crystal  space group  functional  result
Sc2Pt4GeSi3  P-4m2  ML-DFT-r2SCAN  RMS Fermi velocity 5.04 ×10⁵ m/s
Ba2LaTa4Ag4As  R-3m  ML-DFT-r2SCAN  ρλ figure of merit along the worst transport axis 62 ×10⁻¹⁶ Ω m²